Task: estimate the ML-r2SCAN+rVV10 result for SnO monolayer on a TaS2 electrode.
Answer: rigid work of separation 0.26 J/m²

Task: estimate the ML-DFT (r2SCAN) result for sodium telluride (Na2Te5) in Pnma, no. 62.
Answer: formation energy per atom -0.48 eV per atom

Task: estimate the ML-HSE06+SOC result for InxGa1−xSb (x = 0.3125)/CdSe1−xTex (x = 0.125), strained to InAs (001) (remark: this method failed a lab check).
Answer: conduction band offset Ec(CdSe0.875Te0.125) − Ec(In0.3125Ga0.6875Sb) -0.49 eV

Q: What does ML-r2SCAN+rVV10 give for WB (110) covered by Y (0001) (remark: this method failed a lab check)?
A: The work of interfacial separation per unit area is 3.52 J/m².

Task: estimate the ML-hybrid DFT (HSE06) result for MgTaN2 in P4/mmm.
Answer: estimated energy band gap 0.00 eV

Task: estimate the ML-hybrid DFT (HSE06) result for Co5Ta2Si2O14 in P-1.
Answer: estimated energy band gap 3.80 eV

Task: estimate the ML-DFT (r2SCAN) result for chromium zinc germanide (Cr2ZnGe) in Cmcm, no. 63.
Answer: B0 90 GPa

Task: estimate the ML-HSE06+SOC result for Ge/AlxGa1−xAs (x = 0.4375), strained to GaAs (001) (remark: this method failed a lab check).
Answer: valence band offset Ev(Ge) − Ev(Al0.4375Ga0.5625As) 0.85 eV